Surrogate-model predictions

With estimated r²SCAN+rVV10, we obtain for AgAuF4(112) with a MoSi2(110) overlayer (remark: this method failed a lab check: work of separation) a W_sep of 2.37 J/m².